Machine-learning estimates, not calculations

Calculations on NaYS2(0001) covered by TaS3(10-2) with ML-predicted r²SCAN+rVV10 (remark: this method failed a lab check: work of separation) yield a work of separation of 0.31 J/m².
Calculations on V(110) covered by Ti5Se4(110) with ML-predicted r²SCAN+rVV10 yield a work of separation of 2.59 J/m².
With ML-predicted r²SCAN+rVV10, we obtain for YH2(111) covered by Mo(110) a work of separation of 2.52 J/m².
With ML-predicted r²SCAN+rVV10, we obtain for ScRh3(111) covered by Pt5Se4(001) a work of separation of 2.47 J/m².
With ML-predicted r²SCAN+rVV10, we obtain for ZnSe(111)A covered by Nb(110) (remark: this method failed a lab check: work of separation) a work of separation of 1.91 J/m².
With ML-predicted r²SCAN+rVV10, we obtain for Fm-3m NdTe(100) on 6H SiC(0001)B (remark: this method failed a lab check: work of separation) a work of separation of 2.53 J/m².
With ML-predicted r²SCAN+rVV10, we obtain for I4/m Nb5Te4(110) on P6/mmm BaAg5(10-10) a work of separation of 1.05 J/m².
With ML-predicted r²SCAN+rVV10, we obtain for cubic CuI(110) covered by Cr(110) (remark: this method failed a lab check: work of separation) a work of separation of 1.6 J/m².
With ML-predicted r²SCAN+rVV10, we obtain for cubic CdSe(110) covered by Cu(111) (remark: this method failed a lab check: work of separation) a work of separation of 1.18 J/m².
Calculations on Fm-3m Co2FeAl(111) on R-3m RbLuO2(0001) with ML-predicted r²SCAN+rVV10 (remark: this method failed a lab check: work of separation) yield a work of separation of 0.44 J/m².
Calculations on SmRh(100) covered by HfTe5(010) with ML-predicted r²SCAN+rVV10 yield a work of separation of 2.05 J/m².
With ML-predicted r²SCAN+rVV10, we obtain for Mo2N(001) covered by CuSe2(010) a work of separation of 2.23 J/m².
With ML-predicted r²SCAN+rVV10, we obtain for Pmmn Cu3Al(100) on Pmmn TaNi3(010) a work of separation of 3.98 J/m².
Calculations on Li3Sb(100) covered by Nb3Si(100) with ML-predicted r²SCAN+rVV10 (remark: this method failed a lab check: work of separation) yield a work of separation of 1.79 J/m².
With ML-predicted r²SCAN+rVV10, we obtain for MnO2(101) covered by FeAs2(010) a work of separation of 1.46 J/m².
With ML-predicted r²SCAN+rVV10, we obtain for PdTe2(0001) covered by FeCo(110) a work of separation of 2.17 J/m².